Calculated results with some random noise added

compound  space group  case  functional  remark  result
β-Ga2O3  C2/m  Al on Ga's site next to interstitial O  approximate HSE06 hybrid DFT  -  binding energy of the complex (positive = bound) for (Al_Ga-O_i) (q = -2) formed from Al_Ga (q = 0) + O_i (q = -2) 0.35 eV
cubic diamond (C)  -  complex of S at a substitutional site and P at a substitutional site (S_C–P_C)  approximate HSE06 hybrid DFT  -  binding energy of the complex (positive = bound) for (P_C-S_C) (q = -1) formed from P_C (q = 0) + S_C (q = -1) 2.56 eV
wurtzite AlN  P63mc  complex of a S atom occupying a N lattice site and a Be atom occupying an Al lattice site (S_N–Be_Al)  approximate HSE06 hybrid DFT  -  binding energy of the complex (positive = bound) for neutral defects 5.24 eV
bixbyite In2O3  -  complex of a Ga atom occupying an In lattice site and a F atom occupying an O lattice site (Ga_In–F_O)  approximate HSE06 hybrid DFT  -  binding energy of the complex (positive = bound) for (F_O-Ga_In) (q = +1) formed from F_O (q = +1) + Ga_In (q = 0) -0.36 eV
alpha-Al2O3  R-3c  complex of a Zr atom occupying an Al lattice site and a Zr atom occupying an Al lattice site (Zr_Al–Zr_Al)  approximate HSE06 hybrid DFT  -  binding energy of the complex (positive = bound) for E_F = E_v + E_g/2 -0.05 eV
monoclinic ZrO2  P21/c  complex of a Si atom occupying a Zr lattice site and a Mg atom occupying a Zr lattice site (Si_Zr–Mg_Zr)  approximate HSE06 hybrid DFT  some electrons of Mg_Zr–Si_Zr(-3) may be the host's own; some electrons of Si_Zr(-2) may be the host's own  binding energy of the complex (positive = bound) for n-type limit, E_F = E_c -0.03 eV
quartz (SiO2)  P3221  complex of a native O interstitial and a Sn atom occupying a Si lattice site (O_i–Sn_Si)  approximate HSE06 hybrid DFT  -  binding energy of the complex (positive = bound) for (Sn_Si-O_i) (q = +2) formed from Sn_Si (q = 0) + O_i (q = +1) + h⁺ 1.42 eV
ferroelectric orthorhombic HfO2  -  complex of an Y atom occupying a Hf lattice site and a Ta atom occupying a Hf lattice site (Y_Hf–Ta_Hf)  approximate HSE06 hybrid DFT  -  binding energy of the complex (positive = bound) for (Ta_Hf-Y_Hf) (q = -1) formed from Ta_Hf (q = 0) + Y_Hf (q = -1) 0.01 eV
wurtzite GaN  P63mc  complex of a Ca atom occupying a Ga lattice site and a Be atom occupying a Ga lattice site (Ca_Ga–Be_Ga)  approximate HSE06 hybrid DFT  the host may rearrange around Be_Ga–Ca_Ga(+1)  binding energy of the complex (positive = bound) for p-type limit, E_F = E_v 1.4 eV
4H-SiC  P63mc  complex of a F interstitial defect and a B atom occupying a C lattice site (F_i–B_C)  approximate HSE06 hybrid DFT  -  binding energy of the complex (positive = bound) for neutral defects 2.93 eV
HfZrO4  Pc  Al on Zr's site next to Ti on Hf's site, an ordered alloy  approximate HSE06 hybrid DFT  -  binding energy of the complex (positive = bound) for (Al_Zr-Ti_Hf) (q = -1) formed from Al_Zr (q = -1) + Ti_Hf (q = 0) -0.08 eV
cubic GaAs  -  complex of a Te atom occupying an As lattice site and a Be atom occupying a Ga lattice site (Te_As–Be_Ga)  approximate HSE06 hybrid DFT  -  binding energy of the complex (positive = bound) for n-type limit, E_F = E_c 0.53 eV
zinc-blende InP  F-43m  Mg on In's site next to Mg on In's site  approximate HSE06 hybrid DFT  -  binding energy of the complex (positive = bound) for (Mg_In-Mg_In) (q = -2) formed from Mg_In (q = -1) + Mg_In (q = -1) -0.45 eV
Si2N2O  Cmc21  complex of a Si-site vacancy and a F atom occupying an O lattice site (V_Si–F_O)  approximate HSE06 hybrid DFT  F_O–v_Si(-3) may not be converged; the host may rearrange around v_Si(-2); v_Si can rearrange into a lower defect  binding energy of the complex (positive = bound) for (F_O-V_Si) (q = -3) formed from F_O (q = -1) + V_Si (q = -2) 5.45 eV
β-Si3N4  -  complex of a C atom occupying a Si lattice site and an Al atom occupying a Si lattice site (C_Si–Al_Si)  approximate HSE06 hybrid DFT  the host may rearrange around Al_Si–C_Si(+1)  binding energy of the complex (positive = bound) for p-type limit, E_F = E_v 0.53 eV
Cu2O  Pn-3m  Cl on O's site next to interstitial H  approximate HSE06 hybrid DFT  the host may rearrange around Cl_O(-1)  binding energy of the complex (positive = bound) for (Cl_O-H_i) (q = -1) formed from Cl_O (q = -1) + H_i (q = 0) 0.99 eV
zinc-blende ZnS  -  complex of a S-site vacancy and an Ag atom occupying a Zn lattice site (V_S–Ag_Zn)  approximate HSE06 hybrid DFT  -  binding energy of the complex (positive = bound) for (Ag_Zn-V_S) (q = -1) formed from Ag_Zn (q = -1) + V_S (q = 0) 1.25 eV
wurtzite ZnO  P63mc  Mg on Zn's site next to interstitial Li  approximate HSE06 hybrid DFT  -  binding energy of the complex (positive = bound) for neutral defects -0.31 eV
HfSiO4  I41/amd  Al on Si's site next to a vacancy of O  approximate HSE06 hybrid DFT  -  binding energy of the complex (positive = bound) for (Al_Si-V_O) (q = -1) formed from Al_Si (q = -1) + V_O (q = 0) -0.28 eV
zinc-blende AlAs  F-43m  complex of an Al-site vacancy and a C atom occupying an As lattice site (V_Al–C_As)  approximate HSE06 hybrid DFT  C_As–v_Al can rearrange into a lower defect; v_Al can rearrange into a lower defect  binding energy of the complex (positive = bound) for (C_As-V_Al) (q = -2) formed from C_As (q = -1) + V_Al (q = -1) -0.84 eV
cubic Y2O3  -  complex of a Hf atom occupying an Y lattice site and a Ge atom occupying an Y lattice site (Hf_Y–Ge_Y)  approximate HSE06 hybrid DFT  -  binding energy of the complex (positive = bound) for (Ge_Y-Hf_Y) (q = 0) formed from Ge_Y (q = -1) + Hf_Y (q = +1) 0.5 eV
cubic BN  -  complex of a B-site vacancy and a S atom occupying a N lattice site (V_B–S_N)  approximate HSE06 hybrid DFT  -  binding energy of the complex (positive = bound) for (S_N-V_B) (q = -1) formed from S_N (q = +1) + V_B (q = -2) 4.24 eV